Machine-learning estimates (not first-principles results):

Within ML-r2SCAN with hybrid band edges, amorphous La0.8P0.2O1.7 on monolayer WS2 (remark: a learned potential made the glass; this method failed a lab check) is found to have a conduction-band offset ΔE_c (La0.8P0.2O1.7 relative to WS2) of 3.54 eV. GaGeSbTeSe2 (space group P2_12_12_1) was studied in ML-r2SCAN meta-GGA, where its K_0 equals 17.4 GPa. I-42d MgGeP2(100) on P21/c Ca3WO6(001), fit 3 was studied in ML-r2SCAN+rVV10 (remark: this method failed a lab check), where its work of separation per unit area equals 1.44 J m-2. β-Al0.5In0.25Ga1.25O3/β-Al1.5Ga0.5O3 on β-Ga2O3(001) was studied in an ML model of a dielectric-dependent hybrid + SOC (remark: this method failed a lab check), where its conduction band offset of β-Al1.5Ga0.5O3 with respect to β-Al0.5In0.25Ga1.25O3 equals 1.07 eV.